{"formula": "Ta₅Ru₆Rh", "sg": "Immm", "xc": "ML-r2SCAN", "absorption of a small sphere in water (700 to 1350 nm) [μm²/μm³]": 3.2}
{"formula": "WPt₂Ag", "sg": "P4/mmm", "xc": "ML-r2SCAN", "absorption of a small sphere in water (700 to 1350 nm) [μm²/μm³]": 4.0}
{"formula": "Y₂HfAl₈In₃NiPd₅", "sg": "P6̄2m", "xc": "ML-r2SCAN", "absorption of a small sphere in water (700 to 1350 nm) [μm²/μm³]": 5.2}
{"formula": "TePt₂Ba₆", "sg": "C2/m", "xc": "ML-r2SCAN", "absorption of a small sphere in water (700 to 1350 nm) [μm²/μm³]": 14}
{"formula": "YTi2NbVCu2Si4", "sg": "P4/mmm", "xc": "ML-r2SCAN", "absorption of a small sphere in water (700 to 1350 nm) [μm²/μm³]": 4.8}
{"formula": "Y₁₂Sc₆Al₁₅SeS₂", "sg": "C2/m", "xc": "ML-r2SCAN+rVV10", "absorption of a small sphere in water (700 to 1350 nm) [μm²/μm³]": 5.7}
{"formula": "VNi₃Zn₄", "sg": "Pmmm", "xc": "ML-r2SCAN", "absorption of a small sphere in water (700 to 1350 nm) [μm²/μm³]": 4.2}
{"formula": "Zn₆NiAgAu₂", "sg": "P2/m", "xc": "ML-r2SCAN", "absorption of a small sphere in water (700 to 1350 nm) [μm²/μm³]": 3.2}
{"formula": "Ti4NbAu", "sg": "P4/mcc", "xc": "ML-r2SCAN", "absorption of a small sphere in water (700 to 1350 nm) [μm²/μm³]": 3.9}
{"formula": "Sr₃Mn₄Ga₂", "sg": "C2/m", "xc": "ML-r2SCAN", "absorption of a small sphere in water (700 to 1350 nm) [μm²/μm³]": 6.6}
{"formula": "PuB₂C", "sg": "R3̄m", "xc": "ML-r2SCAN", "absorption of a small sphere in water (700 to 1350 nm) [μm²/μm³]": 5.6}
{"formula": "Ba₂SnScO₆", "sg": "Fm3̄m", "xc": "ML-r2SCAN", "absorption of a small sphere in water (700 to 1350 nm) [μm²/μm³]": 10}
{"formula": "LaYGe₂", "sg": "Immm", "xc": "ML-r2SCAN", "absorption of a small sphere in water (700 to 1350 nm) [μm²/μm³]": 6.3}
{"formula": "LaNi₄Zn₂", "sg": "I4/mmm", "xc": "ML-r2SCAN", "absorption of a small sphere in water (700 to 1350 nm) [μm²/μm³]": 4.2}
{"formula": "Zr₂Rh₅Sn", "sg": "Pbam", "xc": "ML-r2SCAN", "absorption of a small sphere in water (700 to 1350 nm) [μm²/μm³]": 3.1}
{"formula": "Os₄Al₁₃", "sg": "C2/m", "xc": "ML-r2SCAN", "absorption of a small sphere in water (700 to 1350 nm) [μm²/μm³]": 6.1}
{"formula": "Sc₆MnPt₅", "sg": "Immm", "xc": "ML-r2SCAN", "absorption of a small sphere in water (700 to 1350 nm) [μm²/μm³]": 6.3}
{"formula": "Mg₂Ir", "sg": "C2/m", "xc": "ML-r2SCAN", "absorption of a small sphere in water (700 to 1350 nm) [μm²/μm³]": 5.5}
{"formula": "NiInSb", "sg": "F-43m", "xc": "ML-r2SCAN", "absorption of a small sphere in water (700 to 1350 nm) [μm²/μm³]": 5.1}
{"formula": "LaAg₃Co", "sg": "P4/nmm", "xc": "ML-r2SCAN", "absorption of a small sphere in water (700 to 1350 nm) [μm²/μm³]": 4.8}
{"formula": "BaSc₄In₅", "sg": "P4/mmm", "xc": "ML-r2SCAN", "absorption of a small sphere in water (700 to 1350 nm) [μm²/μm³]": 5.2}
{"formula": "ZrPdSb₂", "sg": "P4/nmm", "xc": "ML-r2SCAN+rVV10", "absorption of a small sphere in water (700 to 1350 nm) [μm²/μm³]": 4.3}
{"formula": "Sr2Pd9Be6", "sg": "P6/mmm", "xc": "ML-r2SCAN", "absorption of a small sphere in water (700 to 1350 nm) [μm²/μm³]": 5.8}
{"formula": "MgTiZn3Ni2B", "sg": "R3m", "xc": "ML-r2SCAN", "absorption of a small sphere in water (700 to 1350 nm) [μm²/μm³]": 5.3}
{"formula": "BaLaMn₄Al₆", "sg": "P2/c", "xc": "ML-r2SCAN", "absorption of a small sphere in water (700 to 1350 nm) [μm²/μm³]": 5.0}
{"formula": "La₃Ni₂Al₇", "sg": "R3̄m", "xc": "ML-r2SCAN", "absorption of a small sphere in water (700 to 1350 nm) [μm²/μm³]": 4.6}
{"formula": "LiZn6Ga12", "sg": "R-3", "xc": "ML-r2SCAN", "absorption of a small sphere in water (700 to 1350 nm) [μm²/μm³]": 1.5}
{"formula": "Ge₃Ni₇Zn₂", "sg": "R3̄m", "xc": "ML-r2SCAN", "absorption of a small sphere in water (700 to 1350 nm) [μm²/μm³]": 5.8}
{"formula": "Sr₄MgFe₂Ag₂Sn₉", "sg": "P4/mmm", "xc": "ML-r2SCAN", "absorption of a small sphere in water (700 to 1350 nm) [μm²/μm³]": 4.9}
{"formula": "Ca4MgNiZr2", "sg": "R-3m", "xc": "ML-r2SCAN", "absorption of a small sphere in water (700 to 1350 nm) [μm²/μm³]": 6.6}
{"formula": "V₃Mn₂Pd", "sg": "P4/mmm", "xc": "ML-r2SCAN", "absorption of a small sphere in water (700 to 1350 nm) [μm²/μm³]": 4.8}
{"formula": "AgNb₂Te₄", "sg": "P3m1", "xc": "ML-r2SCAN+rVV10", "absorption of a small sphere in water (700 to 1350 nm) [μm²/μm³]": 3.3}